## amorphous ZnO–In2O3–SnO2 (69.6 mol% ZnO, 24.2 mol% In2O3, 6.2 mol% SnO2)
ML-r2SCAN+rVV10 results
remark: a learned potential made the glass
energy of formation from the elements: -1.65 eV/atom

## Ba3Si on amorphous SiO2
ML-r2SCAN meta-GGA results
remark: a learned potential made the glass
unrelaxed work of adhesion: 2.62 J/m^2

## Th4AgTl (I422), (112) surface
ML-r2SCAN+rVV10 results
E_surf: 1.34 J/m^2

## SmHfZr4GeNbO16 (P1, #1)
ML-r2SCAN meta-GGA results
B0: 178 GPa

## MoOCl (C2/m)
ML-r2SCAN+U+rVV10 results
effective mass (holes): 4.7 m₀

## film of a-Nd0.8Ge0.2O1.6 on ML MoS2
ML-r2SCAN with hybrid band edges results
remark: a learned potential made the glass; this method failed a lab check; 4f levels left out
conduction band lineup (Nd0.8Ge0.2O1.6 measured from MoS2): 3.32 eV

## IrSiS (P21/c), (100) surface
ML-r2SCAN+rVV10 results
IP: 5.72 eV

## K3Hg2Br2H5 (I4/mmm, #139)
ML-r2SCAN meta-GGA results
effective mass of electrons: 0.39 m₀

## InxGa1−xAs (x = 0.1875)–AlxGa1−xAs (x = 0.25) heterointerface on AlP(001)
ML-HSE06+SOC results
remark: this method failed a lab check
valence band lineup (In0.1875Ga0.8125As measured from Al0.25Ga0.75As): 0.24 eV

## PdGe/InAs(001)
ML-r2SCAN meta-GGA results
energy per unit interface area: 0.74 J/m^2

## ordered ScTe0.8S0.2 (C2/m, #12)
ML-r2SCAN meta-GGA results
G: 38.4 GPa

## hafnium germanate (R3m, #160), (11-20) face
ML-r2SCAN meta-GGA results
E_surf: 1.22 J/m^2